Predictions of a model fitted to DFT for real and hypothetical materials.

compound  space group  functional  Young's modulus [GPa]
trigonal AlSnN  P3m1  ML-r2SCAN  100